Neural-network predictions:

ML-DFT-r2SCAN run on NASICON Ti₂(PO₄)₃ finished: predicted band gap = 0.00 eV
ML-DFT-r2SCAN run on Zn2ZrTiN4 (space group I-42m) finished: formation energy = -1.02 eV per atom